Surrogate-model predictions

{"formula": "4H-SiC", "case": "complex of Cl on the C site and a N interstitial", "xc": "ML-HSE06", "neutral complex dissociation energy [eV]": 2.24}
{"formula": "polar orthorhombic HfO2", "case": "O monovacancy and one Nb atom in place of a host Hf atom side by side", "xc": "estimated HSE06", "remark": "shallow levels aren't counted", "depth of the 0/-1 level below the CBM [eV]": 1.52}
{"formula": "monoclinic Ga2O3", "case": "complex of arsenic substituting for oxygen and an In_Ga substitution", "xc": "ML-HSE06", "binding energy of the neutral pair [eV]": -0.05}
{"formula": "silicon", "case": "nearest-neighbor pair of a Li_i interstitial and substitutional phosphorus on the silicon sublattice", "xc": "surrogate HSE06", "remark": "shallow levels aren't counted", "(+2/0) level measured from the valence band maximum [eV]": 0.87}